the interface of HgxMg1−xTe (x = 0.625) with Zn0.3125Cd0.6875Se0.125Te0.875, (001) orientation, at the in-plane lattice constant of CdTe was studied in ML-HSE06+SOC (remark: this method failed a lab check), where its electron barrier from the first layer into the second equals 0.38 eV. the interface of AlxGa1−xAs (x = 0.375) with In0.25Ga0.75As0.375P0.625, (001) orientation, at the in-plane lattice constant of InP was studied in ML-HSE06+SOC (remark: this method failed a lab check), where its electron barrier from the first layer into the second equals -0.17 eV. Within ML-HSE06+SOC, the interface of AlxGa1−xAs (x = 0.5625) with AlAs1−xPx (x = 0.75), (001) orientation, at the in-plane lattice constant of InP (remark: this method failed a lab check) is found to have an electron barrier from the first layer into the second of -0.42 eV. Within ML-HSE06+SOC, the interface of InxGa1−xP (x = 0.3125) with Zn0.75Mg0.25S0.375Se0.5625Te0.0625, (001) orientation, at the in-plane lattice constant of In0.05Ga0.95As (remark: this method failed a lab check) is found to have an electron barrier from the first layer into the second of -0.05 eV. the interface of InxGa1−xP (x = 0.9375) with Hg0.1875Mg0.8125S0.0625Se0.9375, (001) orientation, at the in-plane lattice constant of InP was studied in ML-HSE06+SOC (remark: this method failed a lab check), where its electron barrier from the first layer into the second equals 0.22 eV. Within ML-HSE06+SOC, In0.4375Ga0.5625As/In0.8125Al0.1875P on InP(110) (remark: this method failed a lab check) is found to have an electron barrier from the first layer into the second of 0.48 eV. Within ML-HSE06+SOC, the interface of Hg0.0625Zn0.125Cd0.8125S0.5Se0.1875Te0.3125 with ZnSe1−xTex (x = 0.25), (001) orientation, at the in-plane lattice constant of ZnTe (remark: this method failed a lab check) is found to have an electron barrier from the first layer into the second of 0.53 eV. the interface of InxAl1−xN (x = 0.0625) with In0.3125Al0.625Ga0.0625N, (0001) orientation, at the in-plane lattice constant of ZnO was studied in ML-HSE06+SOC (remark: this method failed a lab check), where its electron barrier from the first layer into the second equals -1.15 eV. Within ML-HSE06+SOC, the interface of In0.1875Al0.125Ga0.6875As0.4375P0.5625 with AlP, (001) orientation, at the in-plane lattice constant of GaAs (remark: this method failed a lab check) is found to have an electron barrier from the first layer into the second of -0.55 eV. Within ML-HSE06+SOC, Al0.875Ga0.125N/In0.375Ga0.625N on In0.1875Ga0.8125N(0001) (remark: this method failed a lab check) is found to have an electron barrier from the first layer into the second of -1.58 eV. the interface of ZnxMg1−xS (x = 0.9375) with AlAs, (001) orientation, at the in-plane lattice constant of GaAs was studied in ML-HSE06+SOC (remark: this method failed a lab check), where its electron barrier from the first layer into the second equals 0.11 eV. Within ML-HSE06+SOC, In0.1875Ga0.8125As0.25Sb0.75/In0.8125Ga0.1875P0.75Sb0.25 on GaSb(110) (remark: this method failed a lab check) is found to have an electron barrier from the first layer into the second of -0.27 eV. Within ML-HSE06+SOC, the interface of AlAs with InxAl1−xAs (x = 0.6875), (110) orientation, at the in-plane lattice constant of InAs (remark: this method failed a lab check) is found to have an electron barrier from the first layer into the second of -0.46 eV. Within ML-HSE06+SOC, GaN/Mg0.125Zn0.875O on ZnO(0001) (remark: this method failed a lab check) is found to have an electron barrier from the first layer into the second of -0.15 eV. the interface of Si with Si1−xGex (x = 0.78125), (001) orientation, at the in-plane lattice constant of Sn was studied in ML-HSE06+SOC (remark: this method failed a lab check), where its electron barrier from the first layer into the second equals 0.52 eV. In0.0625Al0.875Ga0.0625As/Ge0.875Sn0.125 on Al0.5625Ga0.4375P(001) was studied in ML-HSE06+SOC (remark: this method failed a lab check), where its electron barrier from the first layer into the second equals -0.05 eV. Within ML-HSE06+SOC, In0.25Ga0.75As0.3125Sb0.6875/Al0.375Ga0.625Sb on In0.125Ga0.875Sb(001) (remark: this method failed a lab check) is found to have an electron barrier from the first layer into the second of 0.71 eV. Within ML-HSE06+SOC, In0.5625Al0.4375As/In0.9375Ga0.0625P on InP(001) (remark: this method failed a lab check) is found to have an electron barrier from the first layer into the second of -0.14 eV. the interface of Zn0.0625Cd0.9375S0.0625Te0.9375 with CdxMg1−xTe (x = 0.875), (001) orientation, at the in-plane lattice constant of CdTe was studied in ML-HSE06+SOC (remark: this method failed a lab check), where its electron barrier from the first layer into the second equals 0.19 eV. Within ML-HSE06+SOC, Ge/Al0.9375Ga0.0625As on InP(001) (remark: this method failed a lab check) is found to have an electron barrier from the first layer into the second of 0.36 eV. GaP/In0.0625Al0.9375P on In0.125Al0.875As(110) was studied in ML-HSE06+SOC (remark: this method failed a lab check), where its electron barrier from the first layer into the second equals -0.12 eV. the interface of InxGa1−xAs (x = 0.375) with InxAl1−xAs (x = 0.5625), (001) orientation, at the in-plane lattice constant of InAs was studied in ML-HSE06+SOC (remark: this method failed a lab check), where its electron barrier from the first layer into the second equals 0.47 eV. Within ML-HSE06+SOC, In0.25Al0.75As/In0.8125Al0.1875As0.625Sb0.375 on Hg0.6875Mg0.3125Se(001) (remark: this method failed a lab check) is found to have an electron barrier from the first layer into the second of -0.52 eV. Within ML-HSE06+SOC, the interface of InxGa1−xP (x = 0.1875) with In0.3125Ga0.6875As0.25P0.75, (001) orientation, at the in-plane lattice constant of GaP (remark: this method failed a lab check) is found to have an electron barrier from the first layer into the second of -0.07 eV. the interface of AlP with ZnS1−xSex (x = 0.625), (001) orientation, at the in-plane lattice constant of GaAs was studied in ML-HSE06+SOC (remark: this method failed a lab check), where its electron barrier from the first layer into the second equals 0.32 eV. Within ML-HSE06+SOC, Zn0.1875Mg0.8125S0.5625Se0.4375/In0.625Al0.3125Ga0.0625P on ZnSe(001) (remark: this method failed a lab check) is found to have an electron barrier from the first layer into the second of -0.08 eV. Within ML-HSE06+SOC, the interface of InAs1−xSbx (x = 0.125) with AlxGa1−xSb (x = 0.125), (001) orientation, at the in-plane lattice constant of InP (remark: this method failed a lab check) is found to have an electron barrier from the first layer into the second of 1.04 eV. Within ML-HSE06+SOC, the interface of Si1−xGex (x = 0.53125) with Si1−xGex (x = 0.625), (001) orientation, at the in-plane lattice constant of Si (remark: this method failed a lab check) is found to have an electron barrier from the first layer into the second of 0.04 eV. the interface of HgxZn1−xS (x = 0.3125) with In0.3125Al0.25Ga0.4375As0.75Sb0.25, (001) orientation, at the in-plane lattice constant of GaP was studied in ML-HSE06+SOC (remark: this method failed a lab check), where its electron barrier from the first layer into the second equals 0.24 eV. Within ML-HSE06+SOC, the interface of InAs with InxGa1−xAs (x = 0.5), (001) orientation, at the in-plane lattice constant of In0.75Al0.25As (remark: this method failed a lab check) is found to have an electron barrier from the first layer into the second of 0.14 eV. Within ML-HSE06+SOC, AlAs/GaAs0.375Sb0.625 on InP(001) (remark: this method failed a lab check) is found to have an electron barrier from the first layer into the second of -0.02 eV. Within ML-HSE06+SOC, the interface of InAs1−xPx (x = 0.4375) with ZnxMg1−xSe (x = 0.3125), (001) orientation, at the in-plane lattice constant of InAs (remark: this method failed a lab check) is found to have an electron barrier from the first layer into the second of 0.94 eV.